Within ML-DD-RSH-CAM, substitutional lead on the bismuth site (Pb_Bi) in Bi2DyO4I (P4/mmm) (remark: further charges may be stable; 4f levels left out) is found to have a (+/0) charge transition level below the CBM of 2.11 eV. Mn on Hg's site in HgRh2Se4 (Fd-3m) was studied in ML-DD-RSH-CAM (remark: further charges may be stable), where its (+/0) charge transition level below the CBM equals 0.77 eV. Within ML-DFT-HSE06, substitutional fluorine on the oxygen site (F_O) in Mo2GaLiO8 (P2/c) (remark: further charges may be stable) is found to have a (+/0) charge transition level below the CBM of 0.94 eV. Within ML-r2SCAN+rVV10 with HSE06 band edges, substitutional carbon on the phosphorus site (C_P) in Sr3P4 (Fdd2) (remark: further charges may be stable) is found to have a (+/0) charge transition level below the CBM of 0.77 eV. In on P's site in SrAgP (P63/mmc) was studied in ML-r2SCAN with HSE06 band edges (remark: further charges may be stable), where its (+/0) charge transition level below the CBM equals 0.99 eV. Substitutional niobium on the zirconium site (Nb_Zr) in zirconium orthosilicate (ZrSiO4) (I41/a) was studied in ML-DD-RSH-CAM (remark: further charges may be stable), where its (+/0) charge transition level below the CBM equals 3.21 eV. Within ML-r2SCAN+rVV10 with HSE06 band edges, a silicon-on-arsenic antisite (Si_As) in NaSi5As2 (C2/m) (remark: further charges may be stable) is found to have a (+/0) charge transition level below the CBM of 1.06 eV. Substitutional niobium on the titanium site (Nb_Ti) in TiMg6O8 (Fm-3m) was studied in ML-r2SCAN with HSE06 band edges (remark: further charges may be stable), where its (+/0) charge transition level below the CBM equals 1.16 eV. Within ML-DFT-HSE06, substitutional yttrium on the nickel site (Y_Ni) in Ni2Nb2GeO8 (P21) (remark: further charges may be stable) is found to have a (+/0) charge transition level below the CBM of 0.73 eV. Within ML-DFT-HSE06, a strontium-on-copper antisite (Sr_Cu) in CuSrAs (P63/mmc) (remark: further charges may be stable) is found to have a (+/0) charge transition level below the CBM of 0.00 eV. Substitutional silicon on the gallium site (Si_Ga) in Ga4SbAs3 (P-43m) was studied in ML-DFT-HSE06 (remark: further charges may be stable), where its (+/0) charge transition level below the CBM equals 0.00 eV. Substitutional rubidium on the oxygen site (Rb_O) in yttrium niobate (YNbO4) (I41/a) was studied in ML-DFT-HSE06 (remark: further charges may be stable), where its (+/0) charge transition level below the CBM equals 1.50 eV. The oxygen self-interstitial (O_i) in hafnium pyrophosphate (HfP2O7) (Pa-3) was studied in ML-DFT-HSE06 (remark: further charges may be stable), where its (+/0) charge transition level below the CBM equals 5.73 eV. Within ML-r2SCAN with HSE06 band edges, interstitial hydrogen (H_i) in magnesium fluoride (MgF2) (P42/mnm) (remark: further charges may be stable) is found to have a (+/0) charge transition level below the CBM of 3.14 eV. Within ML-DFT-HSE06, substitutional fluorine on the tellurium site (F_Te) in MgBaTe2 (Pnma) (remark: further charges may be stable) is found to have a (+/0) charge transition level below the CBM of 0.04 eV. Within ML-DFT-HSE06, substitutional neodymium on the calcium site (Nd_Ca) in calcium gallate (CaGa2O4) (Pna21) (remark: further charges may be stable; 4f levels left out) is found to have a (+/0) charge transition level below the CBM of 0.00 eV.